Approximate values: calculated results with some random noise added.

With the approximate r²SCAN functional, the segregation energy E_seg from the Al0.25Ga0.75As interior for Al- or Ga-site Zn at the Al0.25Ga0.75As-on-GaAs(001) interface (1.56×10¹⁴/cm²) works out to -0.01 eV.
The value we adopt for the approximate HSE metastable (-/0) acceptor level below the conduction band of the Sr(Hf)–H(i) complex in baddeleyite-type hafnium dioxide is about 5.29 eV.
The approximate HSE value of the segregation energy E_seg from the Al0.25Ga0.75N interior for Al- or Ga-site Mg at the Al0.25Ga0.75N-on-GaN(0001) interface (2.85×10¹⁴/cm²) is about -0.10 eV.
Approximate HSE06 with spin–orbit coupling | the ZnSe/Zn0.0625Mg0.9375S heterojunction, strained to MgS (001) | conduction band offset of the second layer with respect to the first layer | about 0.51 eV
The table lists the approximate HSE ΔE for solute transfer (bulk In0.5Ga0.5As → bulk In0.5Al0.5As) for O_As at the In0.5Al0.5As/In0.5Ga0.5As(001) interface (1.44×10¹⁴/cm²) as -1.1 eV.
Evaluating the lowest calculated energy vs. the NN pair (charge -2, separation 5.68 Å) for the C(As)–C(As) complex in aluminium arsenide with approximate r²SCAN gives -0.2 eV.
When Hf hopping between interstitial positions in indium gallium zinc oxide (P2/m, ordered crystalline, +4 charge state) (remark: In r2SCAN a form with the displaced host atom further from the guest, or the host further rearranged, lies up to 0.9 eV below the lowest compact form) is treated with approximate r²SCAN, the upper limit on E_mig for 3D diffusion is about 2.2 eV.
Evaluating the valence band offset of the bottom layer with respect to the top layer for YOBr on CdBr2 (remark: this method failed a lab check: barrier for holes) with approximate r2SCAN+rVV10 with HSE06 band edges gives about 0.3 eV.
The binding energy Eb ((F(O)-S(O))′ from F(O)′ + S(O)^×, positive if bound) obtained with approximate HSE for the F(O)–S(O) complex in α-quartz silicon dioxide is about 0.7 eV.
The approximate r2SCAN with HSE06 band edges number for the Schottky barrier Φn of the interface between ZrMo2 and diamond(111) (remark: this method failed its lab check) is 3.74 eV.
Approximate HSE predicts the binding energy Eb (neutral pair from neutral constituents, positive if bound) for the Hf(In)–H(i) complex in indium gallium zinc oxide (P2/m, ordered alloy) to be about -0.2 eV.
The short answer is that the approximate HSE binding energy Eb (neutral pair from neutral constituents, positive if bound) for the Al(Si)–As(Si) complex in elemental silicon is about 1.7 eV.
The table lists the approximate HSE binding energy Eb (neutral pair from neutral constituents, positive if bound) for the Ge(Si)–Mg(Si) complex in beta-trisilicon tetranitride as -0.24 eV.
For Be substituting for Ge or Si at the interface between Si0.5Ge0.5 and the Ge(001) substrate (1.55×10¹⁴/cm²) (remark: the alloy is an ordered stand-in), the segregation energy E_seg from the Si0.5Ge0.5 interior expected from approximate r²SCAN is -0.5 eV.
System: substitutional vanadium on the Si site paired with the C self-interstitial in 4H-carborundum; functional: approximate r²SCAN; binding energy Eb ((vanadium(Si)-C(i))^••• from vanadium(Si)^• + C(i)^••, positive if bound): 0.7 eV.
Our approximate r2SCAN (Ansatz, on a learned potential's structure, mesh ang: 44) estimate of the energy of segregation per defect for a Σ13(134) Rh grain boundary with S at interstitial site 3 is -2.4 eV.
The approximate r²SCAN prediction for the segregation energy E_seg from the In0.25Ga0.75N interior of Se_N at the In0.25Ga0.75N/GaN(0001) interface (0.95×10¹⁴/cm²) is about -0.16 eV.
